# Machine-learning estimates for known or invented materials

When Pd(001) in contact with N-terminated ε-Fe2N-type Ta2N(11−21) is calculated with ML-r2SCAN+rVV10 (remark: this method failed a lab check), the W_sep is 3.2 J/m².

When Pt3Sn(111) in contact with rock salt-type NbC(110) is calculated with ML-r2SCAN+rVV10 (remark: this method failed a lab check), the W_sep is 3.6 J/m².

We ran ML-r2SCAN+rVV10 on Ni(111) in contact with B-terminated aluminium diboride-type AlB2(10−14) (remark: this method failed a lab check) and found that its W_sep is 3.8 J/m².

We ran ML-r2SCAN+rVV10 on CuZn(110) in contact with TiO2-terminated cubic perovskite-type BaTiO3(001) (remark: this method failed a lab check) and found that its W_sep is 1.1 J/m².

We ran ML-r2SCAN+rVV10 on Li(110) in contact with β-NaFeO2-type LiGaO2(010) (remark: this method failed a lab check) and found that its W_sep is 1.8 J/m².

We ran ML-r2SCAN+rVV10 on Au(001) in contact with wurtzite-type AlN(11−20) (remark: this method failed a lab check) and found that its W_sep is 1.5 J/m².

We ran ML-r2SCAN+rVV10 on Pb(111) on Ti-ended TiB2(0001) (aluminium diboride structure) (remark: this method failed a lab check) and found that its W_sep is 2.9 J/m².

We ran ML-r2SCAN+rVV10 on TiN(001) in contact with monazite-type LaPO4(010) (remark: this method failed a lab check) and found that its W_sep is 0.7 J/m².